These calculated values have been blurred a little, so none is exact

With approximate HSE06, we obtain for a complex of substitutional magnesium on the silicon sublattice and a hydrogen interstitial in quartz (SiO2) (P3221) a complex binding energy, Mg_Si(-1) + H_i(+1) → Mg_Si–H_i(0) of 2.07 eV.
Calculations on the Ca_Hf-V_O pair in monoclinic HfO2 (P21/c) with approximate HSE06 (remark: at or just beyond a band edge in HSE06) yield a -2/-3 thermodynamic level (from VBM) of 5.64 eV.
With approximate HSE06, we obtain for the nearest-neighbour pair of F at an interstitial site and Mg substituting for Si in 4H-SiC a stabilization energy of the pair in Mg_Si(-2) + F_i(+1) → Mg_Si–F_i(-1) of 2.32 eV.
Calculations on a nearest-neighbor pair of a Ge atom occupying an Al site and C substituting for Al in alpha-Al2O3 (R-3c) with approximate HSE06 (remark: C_Al–Ge_Al(-2) has rearranged away from the named sites; the host may rearrange around C_Al–Ge_Al(-2)) yield a binding energy (positive if they attract) (C_Al(-1) + Ge_Al(-1) → C_Al–Ge_Al(-2)) of 1.46 eV.
With approximate HSE06, we obtain for the V_O defect next to Ta substituting for Hf in Hf0.5Zr0.5O2 in hafnia's polar orthorhombic form, with Hf and Zr in alternate (001) planes a fixed-charge binding energy for Ta_Hf(-1) + v_O(-1) → Ta_Hf–v_O(-2) of 0.85 eV.